Estimated by a model fitted to DFT

When diffusion of interstitial N in 4H-SiC [#186] (q = +3) is calculated with surrogate r²SCAN, the migration barrier is 1.6 eV.
We ran ML-estimated r²SCAN on As migration by the interstitial mechanism in La2O3 [P-3m1] (hexagonal, charge +1) and found that its migration barrier is 1.1 eV.